# Approximate values from a learned model for real and hypothetical materials

When glassy Si0.56Ti0.25Ta0.19OxNy (N/(N+O) = 0.17) is calculated with an ML model of a learned potential, the density is 3.74 g cm⁻³. We ran an ML model of a learned potential on glassy Sc0.64Si0.2Sr0.16O1.52 and found that its density is 3.71 g cm⁻³. We ran an ML model of a learned potential on amorphous Sb26S74 and found that its density is 3.44 g cm⁻³. When glassy Al0.64La0.25Si0.11O1.555 is calculated with an ML model of a learned potential, the density is 3.89 g cm⁻³. We ran an ML model of a learned potential on amorphous Ga15Se9S54Te22 and found that its density is 3.78 g cm⁻³. We ran an ML model of a learned potential on glassy Si0.6Ta0.31Sc0.09O2.11 and found that its density is 3.83 g cm⁻³. When glassy Mg0.49Si0.28Al0.13Nb0.1O1.495 is calculated with an ML model of a learned potential, the density is 3.10 g cm⁻³. When amorphous Ge32Si11S57 is calculated with an ML model of a learned potential, the density is 2.82 g cm⁻³. When amorphous Si90Y10 oxynitride with 40% N is calculated with an ML model of a learned potential, the density is 2.91 g cm⁻³. We ran an ML model of a learned potential on glassy As59Se18Te23 and found that its density is 4.82 g cm⁻³. When glassy Ge6S21Sb8Se56Si9 is calculated with an ML model of a learned potential, the density is 3.61 g cm⁻³. When amorphous Ge63Al29Sc8 oxynitride with 37% N is calculated with an ML model of a learned potential, the density is 3.77 g cm⁻³.